Surrogate-model predictions

Formula, Functional, Remark, Work of separation [J/m²]
V₂B₃ (010)/Li₃Sb (100) interface, ML-estimated r2SCAN+rVV10, this method failed a lab check: work of separation, 2.1
Nb₃S₄ (10-10)/AlGaAs₂ (100) [zincblende (110)] interface, ML-estimated r2SCAN+rVV10, this method failed a lab check: work of separation, 1.1
Cmce Ga(111) on P63/mmc PtSn(10-10), ML-estimated r2SCAN+rVV10, -, 1.8
P63/mmc Sr(10-10) on I4/mmm Ba2ZrS4(001), ML-estimated r2SCAN+rVV10, this method failed a lab check: work of separation, 0.8
Ni₃N (10-11)/MoP (10-11) interface, ML-estimated r2SCAN+rVV10, -, 4.9
TiRu (111)/InP (111)A interface, ML-estimated r2SCAN+rVV10, this method failed a lab check: work of separation, 3.4
TaC (100)/TiB₂ (0001) interface, ML-estimated r2SCAN+rVV10, -, 4.7
Pm-3m TiTc(100) on P-31c Ti6O(10-10), ML-estimated r2SCAN+rVV10, -, 5.5
NbSb₂ (10-1)/WS₂ (0001) interface, ML-estimated r2SCAN+rVV10, this method failed a lab check: work of separation, 0.3
Ir₂Si (100)/AuZn (111) interface, ML-estimated r2SCAN+rVV10, -, 3.5
Hf₃Ge₂ (110)/CoPt (101) interface, ML-estimated r2SCAN+rVV10, -, 4
Ru (10-10)/Y₃Ge₅ (010) interface, ML-estimated r2SCAN+rVV10, -, 3.6